Please note that all values here are machine-learned estimates of the indicated method's results, not actual calculations or measurements. Some random noise has been added.

As for one Ti atom in an interstitial position bound to a monovacancy with four In substituted in its first shell in silicon (remark: all defects neutral), the interstitial-to-cluster binding energy with ML-predicted HSE06 comes out at about 1.3 eV.
Evaluating the total neutral-cluster binding energy for the dopant-decorated vacancy SBi2V in germanium with ML-predicted HSE06 gives 5.6 eV.
[ML-predicted HSE06] The defect-pair binding energy (all species neutral, positive for attraction) for substitutional Al immediately neighbouring one vanadium atom in place of a host Si atom in silicon is about 0.7 eV.
Density functional theory with ML-predicted HSE06 puts the neutral-state binding energy for the nearest-neighbour configuration of the Au interstitial and a single Cr interstitial in SiGe at 1.0 eV.
The pair dissociation energy (energy needed to split the neutral pair into isolated neutral defects) that ML-predicted HSE06 assigns to the first-neighbour pair formed by an extra Cr atom between lattice sites and the C interstitial in SiGe (F-43m) is 1.6 eV.
Question: For the nearest-neighbour configuration of a substitutional La atom and the Cl_i defect in Si, what is the pair dissociation energy (energy needed to split the neutral pair into isolated neutral defects) in ML-predicted HSE06? Answer: about 1.9 eV.
The ML-predicted HSE06 functional places the neutral-interstitial binding energy for interstitial Mo trapped by a cluster of three Si substituted next to a vacancy in Ge at 3.80 eV.
Question: For an interstitial Li atom added to a single Si3V defect in germanium (remark: all defects neutral), what is the stepwise interstitial binding energy in ML-predicted HSE06? Answer: about 1.4 eV.
For a system consisting of the F-on-Si substitution paired with a vacancy on the Si sublattice at nearest-neighbour distance in SiGe, ordered as zinc blende (the real alloy is random), the ML-predicted HSE06 defect-pair binding energy (all species neutral, positive for attraction) is 1.5 eV.
Here the pair binding energy (neutral charge states, negative if unbound) for substitutional H on the Si site and an interstitial Mo atom in adjacent positions in the silicon lattice is given by ML-predicted HSE06 as 2.7 eV.
Within the ML-predicted HSE06 approximation, the defect binding energy (pair and separate parts all uncharged, positive means bound) for the Na-on-Si substitution with Ru at an interstitial site as its nearest neighbour in Si (Fd-3m) takes the value 2.69 eV.
Note on Ru occupying one Si site directly beside one Ba atom in place of a host Ge atom in SiGe, ordered as zinc blende (the real alloy is random): association energy (energy released on pairing, with all species neutral) with ML-predicted HSE06 is 2.0 eV.
The ML-predicted HSE06 prediction for the pair dissociation energy (energy needed to split the neutral pair into isolated neutral defects) of one Sn atom in place of a host Ge atom immediately neighbouring interstitial Cu in SiGe is 0.55 eV.
The binding energy (neutral pair relative to its separate neutral parts, positive if bound) that ML-predicted HSE06 assigns to a single Ni atom replacing Si with an extra F atom between lattice sites as its nearest neighbour in SiGe, ordered as zinc blende (the real alloy is random) is about 0.88 eV.
Based on ML-predicted HSE06, the pair binding energy (energy of the isolated neutral defects minus that of the neutral pair) for interstitial Ni with vanadium on the Si sublattice as its nearest neighbour in Si is estimated at about 2.3 eV.
